Surrogate-model predictions

Pt(001) bonded to Co2Si-type Ni2Si(210) was studied in ML-predicted r2SCAN+rVV10 (remark: this method has passed no lab check, and failed one on pairs that react), where its interface separation energy equals 4.45 J m⁻².